# Predictions of a model fitted to DFT for real and hypothetical materials (not calculations)

| formula | space group | system | functional | remark | result |
|---|---|---|---|---|---|
| P-3m1 TiTe2(0001) on I41md NbAs(001) | - | - | ML-r²SCAN+rVV10 | this method failed a lab check | work of separation 2.10 J/m² |
| YHfAu6 | C2/m, No. 12 | - | ML-DFT (r2SCAN) | - | plasma frequency 4.46 eV |
| Ba2CrSbO6 | Cccm, No. 66 | - | ML-DFT (r2SCAN) | - | mean electron effective mass 0.76 m_e |
| In0.0625Al0.0625Ga0.875As0.9375Sb0.0625/AlAs heterostructure, strained to GaAs (001) | - | - | ML-HSE06 with spin–orbit coupling | this method failed a lab check | electron barrier from the first layer into the second 0.14 eV |
| Ba7Zn14P17W2 | I4/mmm, No. 139 | - | ML-DFT (r2SCAN) | - | phonon-limited resistivity at 300 K 105 μΩ cm |
| fcc Ga | - | dilute In dopant | ML-DFT (r2SCAN) | - | heat of solution from its element 0.51 eV |
| two-layer NbLu2Te3 | - | - | ML-r²SCAN+rVV10 | this method failed a lab check | work of separation 0.398 J/m² |
| amorphous Ti0.5Te0.36Zn0.14O1.353N0.338 | - | - | ML-DFT (r2SCAN) | a learned potential made the glass | static dielectric constant 25.7 |
| Ce (001)/Ta2O5 (100) interface | - | - | ML-r²SCAN+rVV10 with HSE06 band edges | - | electron barrier 0.58 eV |
| YBiOSe2 (001) surface | P4/nmm, No. 129 | from the bulk band edges | ML-hybrid DFT (HSE06) | - | ionization energy 5.55 eV |
| Pd2Ag3Au | Cmmm, No. 65 | - | ML-DFT (r2SCAN) | - | predicted band gap 0.00 eV |
| AgPd | P-3, No. 147 | - | ML-DFT (r2SCAN) | - | shear modulus 41.6 GPa |
| Sc3N2H2 (11-23) surface | R-3m, No. 166 | - | ML-DFT (r2SCAN) | - | adsorption energy of F by r2SCAN -2.76 eV |
| Ni2PoS4 | Fd-3m | - | ML-HSE06, on the structure from r²SCAN+U | - | electronic permittivity 12.6 |
| CaNiB4 | Pbam, No. 55 | pair of B_Ni and Ni_B antisite defects, charge: 0 | ML-DFT (r2SCAN) | - | energy to exchange two nearby atoms 2.62 eV |
| In2SiS | I-42d, No. 122 | - | ML-G0W0 with spin-orbit coupling | - | predicted band gap 1.26 eV |